# ML estimates for real and hypothetical materials (not calculations)

ML-r²SCAN run on FeY3 (No. 123), (110)-oriented surface finished: surface energy per unit area = 1.0 J/m2
ML-r²SCAN run on Cu2Zn3Al (Fddd), (013) surface finished: vacuum work function = 4.5 eV
ML-HSE06 run on Sr4SnSe5 (No. 79), V_Sn defect (remark: further charges may be stable) finished: (0/1-) defect level above the top of the valence band = 0.4 eV
ML-r²SCAN+rVV10 run on Be9Sb4As2 (C2/m), (20-1) surface finished: VBM depth below vacuum = 4.4 eV
ML-HSEsol run on Cs2ZnTiS4 (No. 70) finished: ε_∞ = 3.7
ML-r²SCAN run on Y8PdIn7O24 (No. 2) finished: ε_∞ = 4.7
ML-r²SCAN+rVV10 with HSE06 band edges run on R-3m Sr3P2O8(0001) on I-4 Cu2ZnSnS4(100), fit 2 finished: VBO (Sr3P2O8 − Cu2ZnSnS4) = 0.3 eV
ML-r²SCAN+rVV10 with HSE06 band edges run on Fm-3m YB12(110) on Fm-3m Li3Sb(110) (remark: this method failed a lab check) finished: electron injection barrier = 0.6 eV
ML-r²SCAN+rVV10 run on body-centered cubic Li(110) on top of 4H SiC(0001)B, lattice match 3 (remark: this method failed a lab check) finished: interfacial work of separation = 3.0 J/m2
ML-r²SCAN+rVV10 run on Cs4Sn3Ge3O14 (No. 25) finished: bulk modulus B_0 = 80 GPa
ML-r²SCAN, with HSE06's ε∞ run on CuN3 (No. 140) finished: ε(0) = 9
ML-RPBE run on CrAl2 (Pnma), (100) surface finished: DFT-RPBE adsorption energy E_ads of H = -0.2 eV
ML-r²SCAN+rVV10 run on monolayer MoTe2 on ZrSiS finished: unrelaxed work of separation W_sep = 0.3 J/m2
ML-HSE06+SOC run on CdSe/In0.6875Ga0.3125As0.1875Sb0.8125 on InP(001) (remark: this method failed a lab check) finished: CBO (In0.6875Ga0.3125As0.1875Sb0.8125 − CdSe) = 0.4 eV
ML-r²SCAN run on Zn4LaZrTa3O15 (No. 156) finished: CBM effective mass = 1.6 m_0
ML-r²SCAN+rVV10 with HSE06 band edges run on Fd-3m MgAl2O4(110) on F-43m InSb(110) finished: VBO (MgAl2O4 − InSb) = -3.8 eV